Neural-network predictions for materials that may not exist:

ML-r2SCAN+rVV10 run on bismuth(0001)/rhombohedral trifluoride-structured aluminum fluoride (01−12) interface (remark: this method failed a lab check) finished: contact angle = 105 degrees
ML-r2SCAN run on Nb2Ni2Si3 (Cmcm, #63) finished: lowest plasma frequency = 2.00 eV